Machine-learning estimates for materials that may not exist (not calculations):

Rh₂Ge–c-BN(110) interface; ML-r2SCAN; interfacial energy σ: 3.80 J m⁻²
TiN–Si(111) interface; ML-r2SCAN; interfacial energy σ: 1.79 J m⁻²
CoSi₂–GaN(0001) interface; ML-r2SCAN; interfacial energy σ: 1.38 J m⁻²
MgIr₂–AlAs(001) interface; ML-r2SCAN; interfacial energy σ: 0.66 J m⁻²
ZrGe on ZnO(000-1); ML-r2SCAN; interfacial energy σ: -2.83 J m⁻²
ScPd₂Ga–BP(110) interface; ML-r2SCAN; interfacial energy σ: 1.29 J m⁻²
Pd₅In₃–Cd₂SeTe(001) interface; ML-r2SCAN; interfacial energy σ: 0.73 J m⁻²
ZrGa–InAs(110) interface; ML-r2SCAN; interfacial energy σ: 0.00 J m⁻²
Ta₃B₄–InGaP₂(110) interface; ML-r2SCAN; interfacial energy σ: 1.53 J m⁻²
NiSi–AlN(101̄0) interface; ML-r2SCAN; interfacial energy σ: 2.19 J m⁻²
Ni₂Ge–InAlP₂(110) interface; ML-r2SCAN; interfacial energy σ: 0.92 J m⁻²
YGa₆–InAlAs₂(001) interface; ML-r2SCAN; interfacial energy σ: -0.07 J m⁻²